Surrogate-model predictions for materials that may not exist:

[ML-DFT-r2SCAN] orthorhombic scandium rhenium molybdenum carbide Sc₂₄Re₁₀Mo₂C₃₁ in Cmcm: K/G = 1.51
[ML-DFT-r2SCAN] GaAl(LaO3)2 in R-3: K/G = 1.93
[ML-r2SCAN+rVV10] monoclinic NiTe₂F₁₀ in C2/c: K/G = 1.74
[ML-DFT-r2SCAN] monoclinic yttrium silver silicide Y₅AgSi₄ in C2/m: K/G = 1.56